Surrogate-model predictions

formula & method & remark & result \\
\hline
Fm-3m Fe3Si(110) on Cmcm Sr2Ta2O7(010) & estimated r2SCAN+rVV10 & this method failed a lab check: work of separation & work of separation (WoS) 1.5 J/m² \\
film of Co2FeAl(100) (Fm-3m) on neodymium oxyselenide (01-11) (P-3m1) & estimated r2SCAN+rVV10 & this method failed a lab check: work of separation & work of separation (WoS) 1.8 J/m² \\
Pm-3m TlCl(100) on P4/nmm LaCuOS(001) & estimated r2SCAN+rVV10 & - & work of separation (WoS) 0.8 J/m² \\
film of zirconium carbide (100) (Fm-3m) on Nb4O5(101) (P4_2/nmc) & estimated r2SCAN+rVV10 & - & work of separation (WoS) 2.1 J/m² \\
P63/mmc Ta4AlC3(0001) on Pm-3m CsPbBr3(100) & estimated r2SCAN+rVV10 & this method failed a lab check: work of separation & work of separation (WoS) 1.5 J/m² \\
Fd-3m SrPd2(100) on Pm-3m KTaO3(110) & estimated r2SCAN+rVV10 & this method failed a lab check: work of separation & work of separation (WoS) 1.3 J/m² \\
film of NdMg2(100) (Fd-3m) on YCuS2(100) (Pnma) & estimated r2SCAN+rVV10 & this method failed a lab check: work of separation & work of separation (WoS) 1.5 J/m² \\
film of lanthanum monotelluride (100) (Fm-3m) on molybdenum monocarbide (10-10) (P-6m2) & estimated r2SCAN+rVV10 & - & work of separation (WoS) 2.5 J/m² \\
film of zinc silicon nitride (100) (Pna2_1) on dicalcium germanide (011) (Pnma) & estimated r2SCAN+rVV10 & - & work of separation (WoS) 1.9 J/m² \\
Fm-3m PrH2(111) on Im-3m Fe(110) & estimated r2SCAN+rVV10 & - & work of separation (WoS) 2.8 J/m² \\
film of tungsten(110) (Im-3m) on calcium stannate (01-12) (R-3) & estimated r2SCAN+rVV10 & this method failed a lab check: work of separation & work of separation (WoS) 2.3 J/m² \\
film of strontium orthovanadate (01-12) (R-3m) on bismuth oxyfluoride (001) (P4/nmm) & estimated r2SCAN+rVV10 & - & work of separation (WoS) 0.6 J/m² \\
Pa-3 PtAs2(110) on R-3m CuAlO2(01-12) & estimated r2SCAN+rVV10 & - & work of separation (WoS) 0.8 J/m² \\
Pm-3m NbO(100) on Pnma IrSi(101) & estimated r2SCAN+rVV10 & - & work of separation (WoS) 3.7 J/m² \\
film of hafnium(10-10) (P6_3/mmc) on tungsten(100) (Im-3m) & estimated r2SCAN+rVV10 & - & work of separation (WoS) 5.8 J/m² \\
P42/n Hf3Ge(100) on P-31m BaSb2O6(10-12) & estimated r2SCAN+rVV10 & this method failed a lab check: work of separation & work of separation (WoS) 3.7 J/m² \\
P4/nmm LaCuOS(001) on Fd-3m Si(111) & estimated r2SCAN+rVV10 & - & work of separation (WoS) 2 J/m² \\
film of hafnium disilicide (021) (Cmcm) on LaZn(110) (Pm-3m) & estimated r2SCAN+rVV10 & - & work of separation (WoS) 2.6 J/m² \\
film of ThNi2(10-10) (P6/mmm) on Mo3Ga(110) (Pm-3n) & estimated r2SCAN+rVV10 & - & work of separation (WoS) 5.4 J/m² \\
film of yttrium disilicide (11-20) (P6/mmm) on zinc thiogallate (100) (I-4) & estimated r2SCAN+rVV10 & this method failed a lab check: work of separation & work of separation (WoS) 0.5 J/m² \\
film of tin diselenide (0001) (P-3m1) on BaCu2O2(100) (I4_1/amd) & estimated r2SCAN+rVV10 & - & work of separation (WoS) 0.7 J/m² \\
film of YPd3(111) (Pm-3m) on praseodymium oxysulfide (0001) (P-3m1) & estimated r2SCAN+rVV10 & this method failed a lab check: work of separation & work of separation (WoS) 1.3 J/m² \\
film of TiTc(111) (Pm-3m) on germanium dioxide (10-10) (P3_121) & estimated r2SCAN+rVV10 & this method failed a lab check: work of separation & work of separation (WoS) 3.9 J/m² \\
film of magnesium diboride (10-11) (P6/mmm) on tungsten diselenide (0001) (P6_3/mmc) & estimated r2SCAN+rVV10 & this method failed a lab check: work of separation & work of separation (WoS) 0.6 J/m² \\
F-43m CdTe(100) on P21/c HfO2(11-1) & estimated r2SCAN+rVV10 & - & work of separation (WoS) 0.5 J/m² \\
cerium(001)/aluminum fluoride (11−20) (rhombohedral trifluoride structure) & estimated r2SCAN+rVV10 & this method failed a lab check: a work of adhesion's change between two substrates & interfacial cleavage energy 0.9 J/m² \\
film of bismuth(01-12) (R-3m) on sodium hydride (100) (Fm-3m) & estimated r2SCAN+rVV10 & this method failed a lab check: work of separation & work of separation (WoS) 0.3 J/m² \\
P63/mcm Y5Ge3(0001) on P63/mmc Ti(0001) & estimated r2SCAN+rVV10 & - & work of separation (WoS) 2.9 J/m² \\
F-43m LiZnN(110) on P2/c InTaO4(010) & estimated r2SCAN+rVV10 & - & work of separation (WoS) 1.4 J/m² \\
P4/nmm LaCuOSe(102) on I4/mmm Sr3Ti2O7(001) & estimated r2SCAN+rVV10 & - & work of separation (WoS) 1 J/m² \\
barium(110)/zinc metatitanate (0001) (ilmenite structure) & estimated r2SCAN+rVV10 & this method failed a lab check: a work of adhesion's change between two substrates & interfacial cleavage energy 1.8 J/m² \\
film of niobium diselenide (0001) (P6_3/mmc) on AgScSe2(10-12) (P-3m1) & estimated r2SCAN+rVV10 & this method failed a lab check: work of separation & work of separation (WoS) 0.4 J/m² \\